| compound | symmetry | system | theory | remark | result |
|---|---|---|---|---|---|
| C₉H₁₄Cl₄ | P-1, triclinic | - | ML-r²SCAN+rVV10 | - | mean electron mass 5 m_e |
| CsTl₂YI₆(01-15) | R3, rhombohedral | - | ML-r2SCAN | - | ionization energy 6.1 eV |
| LaRh₂GaP | P4/nmm, tetragonal | - | ML-r2SCAN | - | predicted band gap 0.0 eV |
| Cd₂Pt(110) | Immm, orthorhombic | - | ML-r²SCAN+rVV10 | - | surface energy 1.1 J/m2 |
| Nb4SnC2Te | P-6m2 | neutral C vacancy, C-rich | ML-r2SCAN | - | defect formation energy 1.9 eV |
| Ca₂Sc₁₂Zn₉In₄Cu | R3m, rhombohedral | - | ML-r2SCAN | - | phonon-limited resistivity at 300 K 84 μΩ cm |
| film of NdSe(100) on TiSi(110) | - | - | ML-r²SCAN+rVV10 | this method failed a lab check | work of separation 1.5 J/m² |
| GaN/a-Sc₀.₈Ca₀.₂O₁.₀₂N₀.₂₅ interface | - | - | ML-r²SCAN with hybrid band edges | a learned potential made the glass; this method failed a lab check | electron barrier 1.4 eV |
| HfRh3 on ZnO(000-1) | - | - | ML-r²SCAN with HSE06 band edges | this method failed a lab check | electron barrier 0.0 eV |
| Sr₂LaCrNiO₆ | R3, rhombohedral | - | ML-r²SCAN+U and HSE06 | - | electronic permittivity 4.3 |
| CsRe(PO4)2 | P-3 | - | ML-r2SCAN | - | hole mass 7 m_e |
| VGeSi(11-22) | P3₂12, trigonal | - | ML-r2SCAN | - | work function 4.4 eV |